Estimates for ideal, clean interfaces

Cu2CdSiTe4(103) (I-42m)/Cu2ZnSiS4(010) (Pmn2_1) stack
functional: ML-estimated r2SCAN+rVV10
separation work: 0.31 J/m2

In(001) (I4/mmm)/Ca2Sn(001) (Pnma) stack
functional: ML-estimated r2SCAN+rVV10
remark: this method failed a lab check: work of separation
separation work: 1.15 J/m2

Pa-3 PtAs2(110) on P21/c As2Se3(010)
functional: ML-estimated r2SCAN+rVV10
separation work: 0.64 J/m2

CoB(001) (Pnma)/MgAl2C2(0001) (P-3m1) stack
functional: ML-estimated r2SCAN+rVV10
remark: this method failed a lab check: work of separation
separation work: 2.84 J/m2

I4/mcm Co2B(211) on P63/mmc AlTi4N3(0001)
functional: ML-estimated r2SCAN+rVV10
separation work: 5.64 J/m2

CoB(210) (Pnma)/HfIr3(100) (Pm-3m) stack
functional: ML-estimated r2SCAN+rVV10
separation work: 5.48 J/m2

CdS(10-10) (P6_3mc)/SrY2O4(100) (Pnma) stack
functional: ML-estimated r2SCAN+rVV10
separation work: 0.65 J/m2

P63/mmc Cr2AlC(10-10) on P21/c As2S3(010)
functional: ML-estimated r2SCAN+rVV10
remark: this method failed a lab check: work of separation
separation work: 1.07 J/m2